Rough figures, taken from calculations and perturbed at random.

When Ir in Ni at 900 K is treated with approximate r2SCAN meta-GGA, the solute segregation energy at the strongest trapping site is -0.1 eV.
Evaluating the solute segregation energy at the strongest trapping site for the Ni(Si) alloy at 750 K with approximate r2SCAN meta-GGA gives -0.32 eV.
We consider the W(Mg) alloy at 900 K, for which the approximate r2SCAN meta-GGA solute segregation energy at the strongest trapping site is -0.89 eV.
For O in Mo at 900 K, the approximate r2SCAN meta-GGA solute segregation energy at the strongest trapping site is about -2.8 eV.
The approximate r2SCAN meta-GGA functional places the solute segregation energy at the strongest trapping site for Cl solute in Ru at 400 K at -1.9 eV.
With the approximate r2SCAN meta-GGA functional, the solute segregation energy at the strongest trapping site for the Ti(Ga) alloy at 750 K works out to about -0.11 eV.
With exchange and correlation described by approximate r2SCAN meta-GGA, the solute segregation energy at the strongest trapping site for the Ta(Y) alloy at 400 K is about -1.39 eV.
The solute segregation energy at the strongest trapping site obtained with approximate r2SCAN meta-GGA for the Au(Mn) alloy at 750 K is about -0.18 eV.
Result for the W(Al) alloy at 400 K, approximate r2SCAN meta-GGA level, solute segregation energy at the strongest trapping site: -1.22 eV.
The approximate r2SCAN meta-GGA functional places the solute segregation energy at the strongest trapping site for Br in Au at 600 K at -0.95 eV.
Density functional theory with approximate r2SCAN meta-GGA puts the solute segregation energy at the strongest trapping site for Ta solute in hcp Co at 800 K at -0.27 eV.
